Surrogate-model predictions

Pm-3m LuMg(110) on Fd-3m LaNi2(111) by estimated r2SCAN+rVV10 → ideal work of separation (W_sep) 2.2 J m-2
V3B2(100) [P4/mbm]/ZnSiAs2(101) [I-42d] interface by estimated r2SCAN+rVV10 (remark: this method failed a lab check: work of separation) → ideal work of separation (W_sep) 2.68 J m-2
Cd(0001) [P63/mmc]/CuPN2(100) [I-42d] interface by estimated r2SCAN+rVV10 (remark: this method failed a lab check: work of separation) → ideal work of separation (W_sep) 1.48 J m-2
Sr-terminated SrMoO3(001) with a Pt3Sn(111) overlayer by estimated r2SCAN+rVV10 (remark: this method has passed no lab check, and failed one on pairs that react) → separation work 1.55 J m-2